# ML estimates for possibly hypothetical materials (not simulated directly)

Compound	Space group	Theory	Spin splitting ΔE_VB [meV]
Ba3SnS5	I4/mcm	ML-r²SCAN with spin–orbit coupling	0.00
Ba3MgGe4WO15	I4/m	ML-r²SCAN with spin–orbit coupling	0.00
Cs2RbLi6Se9	I4mm	ML-r²SCAN with spin–orbit coupling	0.02
BaCa2PbF8	I4/mmm	ML-r²SCAN with spin–orbit coupling	0.00
RbZnLaF6	P312	ML-r²SCAN with spin–orbit coupling	7.77
Ba3CdS4	P4/mmm	ML-r²SCAN with spin–orbit coupling	0.00
Sr2LuPO6	Fm-3m	ML-r²SCAN with spin–orbit coupling	0.00
N16H14O4S2	P-1	ML-r²SCAN with spin–orbit coupling	0.00
MgSnF6	Fm-3m	ML-r²SCAN with spin–orbit coupling	0.00
Mg5Si2Sn3Sb5P5	Cmcm	ML-r²SCAN with spin–orbit coupling	0.00
Rb2NbTeCl5	I4mm	ML-r²SCAN with spin–orbit coupling	0.00
Zr2Rh2AlSb	I-42d	ML-r²SCAN with spin–orbit coupling	0.29